Estimates, from a fitted model

ML-estimated enthalpy of formation [eV per atom]
Se0.98Te0.02 = 0.03
Mo3O5 = -2.0
DyFeS3 = -1.5
MgSn13 = -0.07
HfPd5 = -0.58
AsBa2HO5 = -2.4
La2Yb3Cl3O6 = -3.5
Sr3Fe3SeO8 = -2.2
Zr2Zn17 = -0.25
Er2Si2CoGeO10 = -3.0
GdO2 = -3.3
Ge2Ga = -0.02
Cs4CdBr6 = -1.9
Cd2Tb3Sb3O14 = -2.5
SbBr5 (C2/m, No. 12) = -0.48
AgP6 (Pnma, No. 62) = -0.04
Au2FeSi = -0.04
SbPt0.6Zn1.4 = -0.39
AgYO2 = -2.5
SrSc3PPtO10 = -3.0
Rb2NaEuBr6 = -2.0
HfMnO3 = -3.1
H2Pb3I6Br2 = -0.56
Mg2Hg2NF5 = -2.2